Machine-learning estimates, not calculations

Compound & System & Method & Migration energy [eV] \\
\hline
Si & Cr on interstitial sites, q = 0, diamond-cubic & ML-estimated HSE06 & 0.98 \\